Surrogate-model predictions

With ML-estimated r²SCAN+rVV10, we obtain for ThTe(110) on Ga<sub>2</sub>Se<sub>3</sub>(010) (remark: this method failed a lab check: work of separation) a work of separation of 1.75 J/m².

Calculations on hexagonal La(0001) on Hf<sub>5</sub>Ge<sub>3</sub>(10-10) with ML-estimated r²SCAN+rVV10 yield a work of separation of 2.62 J/m².

Calculations on TiTc(100) on RuO<sub>2</sub>(110) with ML-estimated r²SCAN+rVV10 yield a work of separation of 6.08 J/m².

Calculations on trigonal GeO<sub>2</sub>(01-11) on SiO<sub>2</sub>(100) (I-42d) with ML-estimated r²SCAN+rVV10 yield a work of separation of 3.51 J/m².

With ML-estimated r²SCAN+rVV10, we obtain for Ge<sub>2</sub>ON<sub>2</sub>(110) on Bi<sub>2</sub>SiO<sub>5</sub>(100) a work of separation of 2.16 J/m².

With ML-estimated r²SCAN+rVV10, we obtain for RuO<sub>2</sub>(110) on NbRuSb(110) (remark: this method failed a lab check: work of separation) a work of separation of 2.72 J/m².

With ML-estimated r²SCAN+rVV10, we obtain for Pnma BeAl2O4(100) on P-3m1 SrMg2As2(10-11) a work of separation of 1.69 J/m².

Calculations on FePt(001) on GaSb(100) with ML-estimated r²SCAN+rVV10 (remark: this method failed a lab check: work of separation) yield a work of separation of 3.02 J/m².

Calculations on Ca<sub>2</sub>PI(10-14) on MgGeO<sub>3</sub>(11-1) with ML-estimated r²SCAN+rVV10 yield a work of separation of 0.97 J/m².

Calculations on Cr(110) deposited on Sn-terminated CaSnO<sub>3</sub>(010) with ML-estimated r²SCAN+rVV10 (remark: this method failed a lab check: a work of adhesion's change between two substrates) yield a work of separation of 3.35 J/m².

With ML-estimated r²SCAN+rVV10, we obtain for cubic GeTe(100) on Cu<sub>2</sub>ZnGeTe<sub>4</sub>(001) a work of separation of 0.77 J/m².

Calculations on Sr(10-11) on NaBr(100) with ML-estimated r²SCAN+rVV10 (remark: this method failed a lab check: work of separation) yield a work of separation of 0.36 J/m².

Calculations on CdP<sub>2</sub>(110) on CaCl<sub>2</sub>(110) with ML-estimated r²SCAN+rVV10 yield a work of separation of 0.32 J/m².

With ML-estimated r²SCAN+rVV10, we obtain for Al(100) on GdScO<sub>3</sub>(001) (remark: this method failed a lab check: work of separation) a work of separation of 1.3 J/m².

Calculations on ScS(100) on ZrSiSe(001) with ML-estimated r²SCAN+rVV10 yield a work of separation of 1.12 J/m².

With ML-estimated r²SCAN+rVV10, we obtain for R-3m B13C2(0001) on Fd-3m MgAl2O4(111) (remark: this method failed a lab check: work of separation) a work of separation of 3.62 J/m².